Crystal & Method & Remark & n-type Schottky barrier [eV] \\
\hline
HfNi2Ga on AlSb(001) & ML-r²SCAN with HSE06 band edges & this method failed a lab check & 0.90 \\
Sn on diamond(110) & ML-r²SCAN with HSE06 band edges & this method failed a lab check & 4.20 \\
Pd₂Ge in contact with ZnO(101̄0) & ML-r²SCAN with HSE06 band edges & this method failed a lab check & 0.14 \\
VPd2 on Si(110) & ML-r²SCAN with HSE06 band edges & this method failed a lab check & 0.63 \\
ScB₂ in contact with AlN(101̄0) & ML-r²SCAN with HSE06 band edges & this method failed a lab check & 2.56 \\
IrSi in contact with AlN(0001) & ML-r²SCAN with HSE06 band edges & this method failed a lab check & 3.06 \\
ReSi in contact with ZnO(0001) & ML-r²SCAN with HSE06 band edges & this method failed a lab check & -0.76 \\
Ni₂In in contact with 6H-SiC(0001) & ML-r²SCAN with HSE06 band edges & this method failed a lab check & 1.11 \\
RuSb on 3C-SiC(001) & ML-r²SCAN with HSE06 band edges & this method failed a lab check & 0.59 \\
BeCo on SiGe(110) & ML-r²SCAN with HSE06 band edges & this method failed a lab check & 0.65 \\
SnP3 on Ga2AsSb(110) & ML-r²SCAN with HSE06 band edges & this method failed a lab check & 0.10 \\
PdSn in contact with CdSe(101̄0) & ML-r²SCAN with HSE06 band edges & this method failed a lab check & 0.04 \\
ScRh₃ in contact with β-Ga₂O₃(001) & ML-r²SCAN with HSE06 band edges & this method failed a lab check & 0.07 \\
Ni₃Sb in contact with ZnO(0001̄) & ML-r²SCAN with HSE06 band edges & this method failed a lab check & 0.24 \\
MnSb in contact with Si(111) & ML-r²SCAN with HSE06 band edges & this method failed a lab check & 0.41 \\
ScRh3 on ZnSe(001) & ML-r²SCAN with HSE06 band edges & this method failed a lab check & 0.81 \\
YGa on c-BN(110) & ML-r²SCAN with HSE06 band edges & this method failed a lab check & 2.49 \\
YPt3 on SiGe(001) & ML-r²SCAN with HSE06 band edges & this method failed a lab check & 0.71 \\
ScGa in contact with BeTe(001) & ML-r²SCAN with HSE06 band edges & this method failed a lab check & 1.42 \\
YRh in contact with InGaAs₂(001) & ML-r²SCAN with HSE06 band edges & this method failed a lab check & -0.37 \\
ZrGe₂ in contact with c-BN(110) & ML-r²SCAN with HSE06 band edges & this method failed a lab check & 2.62 \\
ErSi in contact with H-terminated diamond(001) & ML-r²SCAN with HSE06 band edges & this method failed a lab check; 4f levels left out & 3.90 \\
YIn in contact with F-terminated diamond(110) & ML-r²SCAN with HSE06 band edges & this method failed a lab check & 0.67 \\
EuSi₂ in contact with Ge(001) & ML-r²SCAN with HSE06 band edges & this method failed a lab check & 0.46 \\
TiAl on AlGaN2(0001) & ML-r²SCAN with HSE06 band edges & this method failed a lab check & 1.26 \\
In in contact with β-Ga₂O₃(001) & ML-r²SCAN with HSE06 band edges & this method failed a lab check & 0.86 \\
ScB₂ in contact with AlGaAs₂(001) & ML-r²SCAN with HSE06 band edges & this method failed a lab check & 0.69 \\
Nb₃Pb in contact with AlN(0001) & ML-r²SCAN with HSE06 band edges & this method failed a lab check & 2.41 \\
YIn3 on H-terminated diamond(111) & ML-r²SCAN with HSE06 band edges & this method failed a lab check & 4.58 \\
YIr on GaAs(110) & ML-r²SCAN with HSE06 band edges & this method failed a lab check & 0.48 \\
RhIn on O-terminated diamond(110) & ML-r²SCAN with HSE06 band edges & this method failed a lab check & 3.77 \\
PdGa in contact with 6H-SiC(0001) & ML-r²SCAN with HSE06 band edges & this method failed a lab check & 1.37 \\